All values below are estimates from a machine-learned model of what the named method would give, not calculations or measurements. Some random noise has been added.

The ML-predicted r2SCAN+rVV10 result for the relaxed work of separation (impurity left on the energetically preferred surface) of the CuAu (101)/Zr-terminated aluminium diboride-type ZrB2 (0001) interface after the addition of a sheet density of 9.0e14 N atoms per cm² (remark: this method has passed no lab check, and failed one on pairs that react) is 1.8 J/m².
If you need the work of separation for an interface holding 8.2 atoms/nm² of O between Pd (001) and ζ-Fe2N-type W2C (111) (remark: this method has passed no lab check, and failed one on pairs that react), ML-predicted r2SCAN+rVV10 gives 1.55 J/m².
Using ML-predicted r2SCAN+rVV10, we find that the relaxed separation work (lower of the values for leaving the impurity on the film or on the substrate) for a layer of Ag (111) on a substrate of TiSi2 (001) (C49 type) with B at a coverage of 0.68 ML sandwiched between them (remark: this method has passed no lab check, and failed one on pairs that react) is about 1.86 J/m².
Question: For Sb (0001) deposited over 9.8 Si atoms per square nanometre on Hf-terminated aluminium diboride-type HfB2 (0001) (remark: not checked against measurements), what is the interfacial work of separation (both surfaces relaxed, impurity retained by the one that binds it more strongly) in ML-predicted r2SCAN? Answer: 0.7 J/m².
The ML-predicted r2SCAN+rVV10 relaxed work of separation (impurity left on the energetically preferred surface) for the Au (001)/HfO2 (111) (baddeleyite type) junction incorporating 8.2 atoms/nm² of C (remark: this method failed a lab check: a work of adhesion's change between two substrates) is about 1.1 J/m².
Entry for a layer of Cu (111) on a substrate of Ta-terminated TaN (0001) (tungsten carbide type) with a sheet density of 1.2e15 Cl atoms per cm² sandwiched between them (remark: not checked against measurements): ML-predicted r2SCAN relaxed adhesion energy (work per area to split the interface, minimized over which surface keeps the impurity) = 0.4 J/m².
For the Co (0001)/Ta-terminated TaN (10-11) (tungsten carbide type) interface after the addition of F at 3.8 atoms per nm² (remark: not checked against measurements), the work of separation (relaxed separated slabs minus the joined interface, per unit area, with the impurity on its preferred side) expected from ML-predicted r2SCAN is 1.88 J/m².
In this work, the impurity-modified work of separation for the interface between Fe (110) and rock salt-type TiN (001) containing 3.7 atoms of F per square nanometre (remark: this method has passed no lab check, and failed one on pairs that react) at the ML-predicted r2SCAN+rVV10 level is about 0.95 J/m².
Next is Ir (001) on zabuyelite-type Li2CO3 (001) with C at an areal density of 9.7 nm^-2 where the two meet (remark: not checked against measurements), where ML-predicted r2SCAN puts the work of adhesion (energy per area to part the interface into relaxed surfaces, leaving the impurity where the energy is lower) at about 0.22 J/m².
For reference, the ML-predicted r2SCAN+rVV10 relaxed separation work (lower of the values for leaving the impurity on the film or on the substrate) for the interface between Ru (0001) and lithium niobate-type LiTaO3 (10-10) containing 0.42 ML of O (remark: this method failed a lab check: a work of adhesion's change between two substrates) is 0.7 J/m².
ML-predicted r2SCAN puts the work of separation after relaxation for Cr (110) in contact with CrB-type YSi (111) across an interface containing 5.3e14 atoms/cm² of B (remark: not checked against measurements) at 3.2 J/m².
The short answer is that the ML-predicted r2SCAN work of separation for the In (101)/Sr-terminated cubic perovskite-type SrMoO3 (001) junction incorporating H impurities at 6.4e14 cm⁻² (remark: not checked against measurements) is about 0.47 J/m².
Q: What is the ML-predicted r2SCAN+rVV10 impurity-modified work of separation for Al (111)/B-terminated aluminium diboride-type TaB2 (0001) with 8.7 atoms/nm² of F between film and substrate (remark: this method has passed no lab check, and failed one on pairs that react)? A: about 1.90 J/m².
At the ML-predicted r2SCAN+rVV10 level, the relaxed separation energy per unit area for In (101) on rock salt-type HfN (001) with 13.4 atoms of F per square nanometre where the two meet (remark: this method has passed no lab check, and failed one on pairs that react) is about 0.8 J/m².
Our ML-predicted r2SCAN estimate of the interfacial work of separation (both surfaces relaxed, impurity retained by the one that binds it more strongly) for the Nb (110)/rock salt-type TiN (110) stack with 3.4 atoms/nm² of Cl between the layers (remark: not checked against measurements) is 1.48 J/m².
In this work, the relaxed separation work (lower of the values for leaving the impurity on the film or on the substrate) for Ir (111) deposited over 2.8 C atoms per square nanometre on Fe2P-type Pd2Si (0001) (remark: this method has passed no lab check, and failed one on pairs that react) at the ML-predicted r2SCAN+rVV10 level is 3.1 J/m².
In ML-predicted r2SCAN+rVV10, the work of separation associated with a film of Rh (001) on orthorhombic perovskite-type CaTiO3 (100) with F at a dose of 6.1e14 cm^-2 at the interface (remark: this method failed a lab check: a work of adhesion's change between two substrates) is about 2.1 J/m².
The ML-predicted r2SCAN+rVV10 value of the relaxed separation energy per unit area for the Fe (110)/MnP-type NiGe (011) interface with 4.7e14 B atoms per square centimetre (remark: this method has passed no lab check, and failed one on pairs that react) is about 3.1 J/m².
